# Values estimated by a neural network (not simulated directly)

formula & space group & system & method & remark & ΔH$_{f}$ (E$_{F}$ = E$_{VBM}$ + E$_{g}$/2) [eV] \\
\hline
ScAlN2 & Pmc21 & O on N's site, in the growth that favours it most & ML-r2SCAN with HSE06 band edges & further charges may be stable & -0.46 \\